These calculated values have been blurred a little, so none is exact

Within approximate HSE06 hybrid DFT, a pair made of C on the O site and C on the Al site in alpha-aluminum oxide (remark: a level of C_Al–C_O may be missing) is found to have a (-1/-3) thermodynamic transition level above the valence band edge of 5.98 eV. Within approximate HSE06 hybrid DFT, a pair made of a Mo vacancy and F on the S site in 2H-molybdenum disulphide is found to have a pairing energy for neutral pair from neutral constituents (energy cost of separating the pair) of 2.56 eV. A pair made of Ta on the Hf site and Sc on the Hf site in baddeleyite-type hafnia was studied in approximate HSE06 hybrid DFT, where its (+1/0) thermodynamic transition level above the valence band edge equals 0.78 eV. Within approximate HSE06 hybrid DFT, a pair made of a Ga-on-As antisite and C on the As site in gallium(III) arsenide is found to have a pairing energy for n-type limit, E_F = E_c (energy cost of separating the pair) of -0.6 eV. Within approximate HSE06 hybrid DFT, Feᵢ migration in gallium(III) nitride (q = +2, unpaired electrons: 4) is found to have an energy barrier for migration within the (0 0 1) plane of 0.76 eV. Sbᵢ migration in 3C-silicon carbide (q = +3) was studied in approximate r2SCAN meta-GGA (remark: r2SCAN's barrier changed by -0.59 eV from the smaller supercell to the larger, so it may not be converged in the cell's size; In r2SCAN a form with the displaced host atom further from the guest, or the host further rearranged, lies up to 0.5 eV below the lowest compact form), where its E_mig for 3D diffusion equals 3.15 eV. Within approximate HSE06 hybrid DFT, a pair made of F at an interstitial site and Y on the Zr site in m-zirconium dioxide (remark: Y_Zr–F_i(0) can rearrange into a lower defect; the host may rearrange around Y_Zr–F_i(0); Y_Zr–F_i can rearrange into a lower defect; F_i(+1) can rearrange into a lower defect; F_i can rearrange into a lower defect) is found to have a pairing energy for Y_Zr⁻¹ + Fᵢ⁺¹ -> (Y_Zr–Fᵢ)⁰ (energy cost of separating the pair) of 1.87 eV. Within approximate HSE06 hybrid DFT, a pair made of Mg on the Ga site and Fe on the Ga site in beta-gallium(III) oxide [C2/m, #12] is found to have a pairing energy for neutral pair from neutral constituents (energy cost of separating the pair) of 0.51 eV. Within approximate HSE06 hybrid DFT, a pair made of Si on the La site and Al on the La site in hexagonal lanthana [P3̄m1, #164] is found to have a pairing energy for Al_La⁺¹ + Si_La⁺¹ -> (Al_La–Si_La)⁺² (energy cost of separating the pair) of -0.22 eV. Within approximate r2SCAN meta-GGA, Znᵢ migration in cuprite copper(I) oxide (q = 0) is found to have an E_mig for 3D diffusion of 0.6 eV. Within approximate HSE06 hybrid DFT, B on N's site next to C on N's site in h-BN [P63/mmc] is found to have a (-1/-2) thermodynamic transition level above the valence band edge of 4.25 eV. Within approximate HSE06 hybrid DFT, a pair made of N on the P site and Mg on the In site in indium(III) phosphide is found to have a pairing energy for Mg_In⁻¹ + N_P⁰ -> (Mg_In–N_P)⁻¹ (energy cost of separating the pair) of 0.01 eV. Within approximate HSE06 hybrid DFT, a pair made of H at an interstitial site and Mo on the W site in 2H-tungsten diselenide [P6₃/mmc, #194] is found to have a pairing energy for E_F = E_v + E_g/2 (energy cost of separating the pair) of -0.07 eV. A pair made of a Si-on-N antisite and Al on the Si site in beta-silicon nitride [P6₃/m, #176] was studied in approximate HSE06 hybrid DFT, where its pairing energy for Al_Si⁰ + Si_N⁺² -> (Al_Si–Si_N)⁺² (energy cost of separating the pair) equals 2.56 eV. Within approximate HSE06 hybrid DFT, a pair made of Sn on the Si site and S on the O site in quartz (silicon dioxide) [P3₂21, #154] (remark: the host may rearrange around S_O–Sn_Si(-1)) is found to have a (0/-1) thermodynamic transition level above the valence band edge of 6.02 eV. Inᵢ migration in aluminum arsenide (q = +3) was studied in approximate r2SCAN meta-GGA, where its E_mig for 3D diffusion equals 1.62 eV. A pair made of N on the O site and F on the O site in zircon-type ZrSiO₄ was studied in approximate HSE06 hybrid DFT, where its (+2/+1) thermodynamic transition level above the valence band edge equals 1.35 eV. Within approximate HSE06 hybrid DFT, a pair made of a Hf vacancy and W on the Hf site in HZO [Pc, #7] (chemically ordered alloy) (remark: W_Hf–v_Hf can rearrange into a lower defect; v_Hf can rearrange into a lower defect; a level of W_Hf–v_Hf may be missing) is found to have a pairing energy for W_Hf⁺² + V_Hf⁻⁴ -> (W_Hf–V_Hf)⁻² (energy cost of separating the pair) of 1.32 eV. A pair made of O at an interstitial site and a Te substitutional in silicon was studied in approximate HSE06 hybrid DFT, where its (+1/0) thermodynamic transition level below the conduction band edge equals 0.21 eV. Diffusion of the In_Ti-V_Ti complex in rock-salt titanium monocarbide was studied in approximate r2SCAN meta-GGA (remark: The search reached its limit of time before it had tried every likely hop, so a lower path is likelier than usual; The C atoms round a vacancy of Ti can bond to each other in many ways, of which a search meets only some), where its E_mig for 3D diffusion equals 5.58 eV. A pair made of a S substitutional and a S substitutional in cubic diamond (carbon) was studied in approximate HSE06 hybrid DFT (remark: S_C–S_C(+3) may not be converged), where its (+3/+2) thermodynamic transition level above the valence band edge equals -0.27 eV. Within approximate HSE06 hybrid DFT, a pair made of Be on the Al site and B on the Al site in aluminum nitride is found to have a pairing energy for neutral pair from neutral constituents (energy cost of separating the pair) of 0.09 eV. A pair made of an O vacancy and N on the O site in C-type yttria was studied in approximate HSE06 hybrid DFT, where its pairing energy for n-type limit, E_F = E_c (energy cost of separating the pair) equals 0.07 eV. Within approximate HSE06 hybrid DFT, a pair made of H at an interstitial site and P on the Si site in sinoite (disilicon dinitride oxide) (remark: some electrons of P_Si–H_i(-4) may be the host's own; P_Si–H_i(-4) may not be converged; the host may rearrange around P_Si–H_i(-4); some electrons of P_Si(-3) may be the host's own) is found to have a pairing energy for P_Si⁻³ + Hᵢ⁻¹ -> (P_Si–Hᵢ)⁻⁴ (energy cost of separating the pair) of -0.21 eV. Within approximate r2SCAN meta-GGA, Pdᵢ migration in wurtzite beryllia (q = 0) is found to have an energy barrier for migration within the (0 0 1) plane of 0.41 eV. Within approximate HSE06 hybrid DFT, interstitial vanadium diffusion in zinc telluride (q = +2, unpaired electrons: 3) (remark: The search reached its limit of time before it had tried every likely hop, so a lower path is likelier than usual) is found to have an E_mig for 3D diffusion of 1.87 eV. Cr migration by the interstitial mechanism in SrTiO3 [I4/mcm] (tetragonal, charge +2, unpaired electrons: 4) was studied in approximate r2SCAN meta-GGA (remark: The search reached its limit of time before it had tried every likely hop, so a lower path is likelier than usual; The lowest form's or the saddle's largest moves, in the smaller cell and then in HSE06, add up to over 0.8 Å, so HSE06's value is less sure), where its E_mig for 3D diffusion equals 1.96 eV. Within approximate HSE06 hybrid DFT, a pair made of an O vacancy and Al on the Ge site in alpha-quartz germania [P3₁21, #152] is found to have a pairing energy for Al_Ge⁻¹ + V_O⁰ -> (Al_Ge–V_O)⁻¹ (energy cost of separating the pair) of -0.13 eV. Within approximate r2SCAN meta-GGA, Cuᵢ migration in magnesia (q = +1) is found to have an E_mig for 3D diffusion of 0.32 eV. A pair made of a vacancy and a P substitutional in germanium was studied in approximate HSE06 hybrid DFT, where its pairing energy for n-type limit, E_F = E_c (energy cost of separating the pair) equals 1.39 eV. Within approximate HSE06 hybrid DFT, Naᵢ migration in anatase titania (q = +1) is found to have an E_mig for 3D diffusion of 0.7 eV. Diffusion of the Pt_Ti-V_Ti complex in hcp titanium was studied in approximate r2SCAN meta-GGA, where its energy barrier for migration within the (0 0 1) plane equals 1.03 eV.